Within ML-r²SCAN+rVV10 with HSE06 band edges, the Au (100)/BiOCl monolayer junction (remark: this method failed a lab check) is found to have an n-type SBH of 0.00 eV.